Surrogate-model predictions for materials that may not exist

interface of Na0.5K0.5SbO3 with Pb0.5Ca0.5SnO3 (substrate: KTaO3(001)) by an ML model of a dielectric-dependent hybrid + spin-orbit coupling (remark: this method failed a lab check) -> electron barrier from the first layer into the second 2.60 eV
BaZr0.5Sn0.5O3/Sr0.5Pb0.5SnO3 on BaZr0.5Sn0.5O3(001) by an ML model of a dielectric-dependent hybrid + spin-orbit coupling (remark: this method failed a lab check) -> electron barrier from the first layer into the second -2.70 eV